Surrogate-model predictions:

At the ML-r2SCAN+rVV10 level, ML hafnium disulfide on a CuZn(110) electrode shows an energy per unit area to separate the interface into unrelaxed slabs of 0.50 J m-2.

According to ML-r2SCAN+rVV10, ML antimony telluride on a Ta₂Se electrode has an energy per unit area to separate the interface into unrelaxed slabs of 0.31 J m-2.

At the ML-r2SCAN+rVV10 level, ML lead iodide on a rhenium(0001) electrode shows an energy per unit area to separate the interface into unrelaxed slabs of 0.68 J m-2.

At the ML-r2SCAN+rVV10 level, monolayer ZrS2 on ZrSiS shows an energy per unit area to separate the interface into unrelaxed slabs of 0.27 J m-2.

At the ML-r2SCAN+rVV10 level, ML tungsten disulfide on an osmium(10-10) electrode shows an energy per unit area to separate the interface into unrelaxed slabs of 1.58 J m-2.

At the ML-r2SCAN+rVV10 level, ML palladium diselenide on an indium(001) electrode shows an energy per unit area to separate the interface into unrelaxed slabs of 0.68 J m-2.

According to ML-r2SCAN+rVV10, monolayer ZrSe2 on NbC(100) has an energy per unit area to separate the interface into unrelaxed slabs of 0.95 J m-2.

At the ML-r2SCAN+rVV10 level, ML bismuth oxybromide on a bismuth(0001) electrode shows an energy per unit area to separate the interface into unrelaxed slabs of 0.27 J m-2.